These calculated values have been blurred a little, so none is exact

approximate HSE06 run on 4H-SiC, S at a site normally held by C directly beside Ga occupying one Si site finished: equilibrium binding energy at mid-gap = 1.71 eV
approximate HSE06 run on monoclinic HfO2 in P21/c, Sr_Hf-Zr_Hf pair (remark: the host may rearrange around Sr_Hf–Zr_Hf(+1)) finished: thermodynamic +1/0 level above the valence band = 0.76 eV